compound	space group	system	method	ΔEf [eV]
hexagonal Ti₅Si₃N	P6₃/mcm, hexagonal	neutral missing nitrogen atom (v_{N}), N-rich growth conditions	ML-r2SCAN	3.59
triclinic K₅Li₃CaMgNi₂As₄S₄	P1̄, triclinic	neutral missing sulfur atom (v_{S}), S-rich growth conditions	ML-r2SCAN	4.78
triclinic yttrium copper scandium sulfide YCu₃Sc₂S₆	P1, triclinic	neutral missing sulfur atom (v_{S}), S-rich growth conditions	ML-r2SCAN	3.55
LaIrAl	Pnma	neutral Al vacancy, Al-rich	ML-r2SCAN	2.12
trigonal lanthanum oxide	P3̄m1, trigonal	neutral missing lanthanum atom (v_{La}), La-rich growth conditions	ML-r2SCAN	12.30
SrCo2(P2O7)2	P-1	neutral O vacancy, O-rich	ML-r2SCAN+U	2.09
cubic zinc molybdenum oxide ZnMo₂O₄	Fd3̄m, cubic	neutral missing oxygen atom (v_{O}), O-rich growth conditions	ML-r2SCAN+U	5.00
CuCN2	I-42d	neutral C vacancy, C-rich	ML-r2SCAN	1.72
monoclinic strontium zirconium iron oxide Sr₂ZrFeO₆	P2₁/c, monoclinic	neutral missing oxygen atom (v_{O}), O-rich growth conditions	ML-r2SCAN	1.74
L12 CuNi₃	-	neutral missing copper atom (v_{Cu}), Cu-rich growth conditions	ML-r2SCAN	1.66
RaAg2GeS4	I222	neutral S vacancy, S-rich	ML-r2SCAN	1.81
tetragonal copper zinc palladium oxide CuZn₂PdO₄	I4̄2m, tetragonal	neutral missing copper atom (v_{Cu}), Cu-rich growth conditions	ML-r2SCAN	1.91
orthorhombic Zr-Bi compound ZrBi	Cmcm, orthorhombic	neutral missing zirconium atom (v_{Zr}), Zr-rich growth conditions	ML-r2SCAN	1.45
monoclinic AuSbS₂	C2/c, monoclinic	neutral missing gold atom (v_{Au}), Au-rich growth conditions	ML-r2SCAN	1.06
monoclinic Mg₂Ge₅N₈	P2₁/m, monoclinic	neutral missing nitrogen atom (v_{N}), N-rich growth conditions	ML-r2SCAN	2.06
rhombohedral CoTiCN	R3m, rhombohedral	neutral missing nitrogen atom (v_{N}), N-rich growth conditions	ML-r2SCAN	1.35